Neural-network predictions for possibly hypothetical materials (not simulated directly):

Q: What does ML-r²SCAN give for LaGe5Au7 (Imm2)?
A: The reflectance (633 nm) is 66.0 %.